Estimated by a model fitted to DFT

Task: estimate the ML-estimated HSE06 result for an oxygen vacancy paired with a sulfur-for-oxygen substitution (VO–SO) in baddeleyite (zirconia) (remark: shallow levels aren't counted).
Answer: double donor level (2+/1+) above Ev 4.14 eV

Task: estimate the estimated HSE06 result for an interstitial oxygen atom paired with an aluminum-for-gallium substitution (O(i)–Al(Ga)) in α-gallium nitride (remark: shallow levels aren't counted).
Answer: donor level (1+/0) above Ev 0.35 eV